Output of a DFT surrogate for possibly hypothetical materials (not first-principles results):

Calculations on Au₆Ga₂K₂O₁₃ in Pbca with ML-DFT (r2SCAN) yield a hole effective mass mp* of 4.3 m0.